# Surrogate-model predictions for real and hypothetical materials

- β-Ga<sub>1.75</sub>Al<sub>0.25</sub>O<sub>3</sub>/β-Ga<sub>1.5</sub>In<sub>0.5</sub>O<sub>3</sub>, pseudomorphic on β-Ga<sub>2</sub>O<sub>3</sub>(001): an ML model of a dielectric-dependent hybrid with spin–orbit coupling (remark: this method failed a lab check) hole barrier from β-Al<sub>0.25</sub>Ga<sub>1.75</sub>O<sub>3</sub> into β-In<sub>0.5</sub>Ga<sub>1.5</sub>O<sub>3</sub> -0.12 eV
- Ba0.5Pb0.5Hf0.25Sn0.75O3/Sr0.5Pb0.5ZrO3 on Sr0.5Pb0.5Sn0.75Ti0.25O3(001): an ML model of a dielectric-dependent hybrid with spin–orbit coupling (remark: this method failed a lab check) hole barrier from Ba<sub>0.5</sub>Pb<sub>0.5</sub>Hf<sub>0.25</sub>Sn<sub>0.75</sub>O<sub>3</sub> into Sr<sub>0.5</sub>Pb<sub>0.5</sub>ZrO<sub>3</sub> -0.81 eV
- β-Ga<sub>1.5</sub>Al<sub>0.5</sub>O<sub>3</sub>/β-Al<sub>0.75</sub>In<sub>0.5</sub>Ga<sub>0.75</sub>O<sub>3</sub>, pseudomorphic on β-Al<sub>0.75</sub>Ga<sub>1.25</sub>O<sub>3</sub>(−201): an ML model of a dielectric-dependent hybrid with spin–orbit coupling (remark: this method failed a lab check) hole barrier from β-Al<sub>0.5</sub>Ga<sub>1.5</sub>O<sub>3</sub> into β-Al<sub>0.75</sub>In<sub>0.5</sub>Ga<sub>0.75</sub>O<sub>3</sub> -0.40 eV
- SrGeO<sub>3</sub>/Sr<sub>0.5</sub>Ba<sub>0.5</sub>TiO<sub>3</sub>, pseudomorphic on GdScO<sub>3</sub>(001): an ML model of a dielectric-dependent hybrid with spin–orbit coupling (remark: this method failed a lab check) hole barrier from SrGeO<sub>3</sub> into Ba<sub>0.5</sub>Sr<sub>0.5</sub>TiO<sub>3</sub> -0.12 eV
- β-Ga<sub>0.75</sub>Al<sub>1.25</sub>O<sub>3</sub>/β-Al<sub>0.75</sub>In<sub>0.5</sub>Ga<sub>0.75</sub>O<sub>3</sub>, pseudomorphic on β-Al<sub>0.5</sub>Ga<sub>1.5</sub>O<sub>3</sub>(−201): an ML model of a dielectric-dependent hybrid with spin–orbit coupling (remark: this method failed a lab check) hole barrier from β-Al<sub>1.25</sub>Ga<sub>0.75</sub>O<sub>3</sub> into β-Al<sub>0.75</sub>In<sub>0.5</sub>Ga<sub>0.75</sub>O<sub>3</sub> -0.63 eV
- Ca<sub>0.5</sub>Ba<sub>0.5</sub>HfO<sub>3</sub>/CaSn<sub>0.75</sub>Hf<sub>0.25</sub>O<sub>3</sub>, pseudomorphic on NdScO<sub>3</sub>(001): an ML model of a dielectric-dependent hybrid with spin–orbit coupling (remark: this method failed a lab check) hole barrier from Ba<sub>0.5</sub>Ca<sub>0.5</sub>HfO<sub>3</sub> into CaHf<sub>0.25</sub>Sn<sub>0.75</sub>O<sub>3</sub> 0.17 eV
- SrSn<sub>0.5</sub>Zr<sub>0.5</sub>O<sub>3</sub>/Na<sub>0.5</sub>K<sub>0.5</sub>TaO<sub>3</sub>, pseudomorphic on CaTiO<sub>3</sub>(001): an ML model of a dielectric-dependent hybrid with spin–orbit coupling (remark: this method failed a lab check) hole barrier from SrZr<sub>0.5</sub>Sn<sub>0.5</sub>O<sub>3</sub> into K<sub>0.5</sub>Na<sub>0.5</sub>TaO<sub>3</sub> -0.27 eV
- β-Al<sub>0.5</sub>In<sub>0.25</sub>Ga<sub>1.25</sub>O<sub>3</sub>/β-AlLuO<sub>3</sub>, pseudomorphic on β-Al<sub>0.5</sub>Ga<sub>1.5</sub>O<sub>3</sub>(−201): an ML model of a dielectric-dependent hybrid with spin–orbit coupling (remark: this method failed a lab check) hole barrier from β-Al<sub>0.5</sub>In<sub>0.25</sub>Ga<sub>1.25</sub>O<sub>3</sub> into β-AlLuO<sub>3</sub> 0.00 eV
- BiY<sub>0.25</sub>Al<sub>0.75</sub>O<sub>3</sub>/SrSnO<sub>3</sub>, pseudomorphic on BiScO<sub>3</sub>(001): an ML model of a dielectric-dependent hybrid with spin–orbit coupling (remark: this method failed a lab check) hole barrier from BiAl<sub>0.75</sub>Y<sub>0.25</sub>O<sub>3</sub> into SrSnO<sub>3</sub> 1.19 eV
- PbTi<sub>0.25</sub>Hf<sub>0.75</sub>O<sub>3</sub>/PbSn<sub>0.5</sub>Zr<sub>0.5</sub>O<sub>3</sub>, pseudomorphic on YScO<sub>3</sub>(001): an ML model of a dielectric-dependent hybrid with spin–orbit coupling (remark: this method failed a lab check) hole barrier from PbHf<sub>0.75</sub>Ti<sub>0.25</sub>O<sub>3</sub> into PbZr<sub>0.5</sub>Sn<sub>0.5</sub>O<sub>3</sub> 0.28 eV
- LaAlO<sub>3</sub>/NaSbO<sub>3</sub>, pseudomorphic on SrTiO<sub>3</sub>(001): an ML model of a dielectric-dependent hybrid with spin–orbit coupling (remark: this method failed a lab check) hole barrier from LaAlO<sub>3</sub> into NaSbO<sub>3</sub> 0.75 eV
- β-AlGaO<sub>3</sub>/β-AlGa<sub>0.5</sub>In<sub>0.5</sub>O<sub>3</sub>, pseudomorphic on β-Ga<sub>2</sub>O<sub>3</sub>(001): an ML model of a dielectric-dependent hybrid with spin–orbit coupling (remark: this method failed a lab check) hole barrier from β-AlGaO<sub>3</sub> into β-AlIn<sub>0.5</sub>Ga<sub>0.5</sub>O<sub>3</sub> -0.17 eV
- SrHfO<sub>3</sub>/KNbO<sub>3</sub>, pseudomorphic on Ba<sub>0.5</sub>Pb<sub>0.5</sub>Hf<sub>0.5</sub>Ti<sub>0.5</sub>O<sub>3</sub>(001): an ML model of a dielectric-dependent hybrid with spin–orbit coupling (remark: this method failed a lab check) hole barrier from SrHfO<sub>3</sub> into KNbO<sub>3</sub> -0.61 eV
- β-Al<sub>0.5</sub>In<sub>0.25</sub>Ga<sub>1.25</sub>O<sub>3</sub>/β-AlGa<sub>0.75</sub>In<sub>0.25</sub>O<sub>3</sub>, pseudomorphic on β-In<sub>0.25</sub>Ga<sub>1.75</sub>O<sub>3</sub>(010): an ML model of a dielectric-dependent hybrid with spin–orbit coupling (remark: this method failed a lab check) hole barrier from β-Al<sub>0.5</sub>In<sub>0.25</sub>Ga<sub>1.25</sub>O<sub>3</sub> into β-AlIn<sub>0.25</sub>Ga<sub>0.75</sub>O<sub>3</sub> 0.17 eV
- β-Al1.5In0.25Ga0.25O3/β-Al1.25In0.25Ga0.5O3 on β-Ga2O3(001): an ML model of a dielectric-dependent hybrid with spin–orbit coupling (remark: this method failed a lab check) hole barrier from β-Al<sub>1.5</sub>In<sub>0.25</sub>Ga<sub>0.25</sub>O<sub>3</sub> into β-Al<sub>1.25</sub>In<sub>0.25</sub>Ga<sub>0.5</sub>O<sub>3</sub> -0.08 eV
- KNbO<sub>3</sub>/La<sub>0.5</sub>Bi<sub>0.5</sub>Al<sub>0.25</sub>In<sub>0.75</sub>O<sub>3</sub>, pseudomorphic on PbTiO<sub>3</sub>(001): an ML model of a dielectric-dependent hybrid with spin–orbit coupling (remark: this method failed a lab check) hole barrier from KNbO<sub>3</sub> into La<sub>0.5</sub>Bi<sub>0.5</sub>Al<sub>0.25</sub>In<sub>0.75</sub>O<sub>3</sub> -0.81 eV